Output of a DFT surrogate for real and hypothetical materials

We ran ML-r2SCAN+rVV10 on amorphous Ti40Co25B20Si15 oxide (remark: a learned potential made the glass) and found that its mass density ρm is 3.48 g/cm³.
When TaSbO4 (space group Pc) is calculated with ML-r2SCANh, the static εr is 41.6.